Approximate values from a learned model (not simulated directly):

When Ba4Mn2In5 in P2/m, No. 10 is calculated with ML-r2SCAN meta-GGA, the mean-field critical temperature is 450 K.

When AgY3Sb2 in I4mm, No. 107 is calculated with ML-r2SCAN meta-GGA, the product of resistivity and electron mean free path along the least favourable axis is 44.8 ×10⁻¹⁶ Ω m².